At the ML-DFT (r2SCAN) level, KRa₄In₂AgO₈ (#123) shows a hole effective mass of 1.0 m₀.
At the ML-DFT (r2SCAN) level, Au and V on each other's sites in VAu4 (I4/m) (charge: 0) shows an antisite pair formation energy (nearby sites) of 0.6 eV.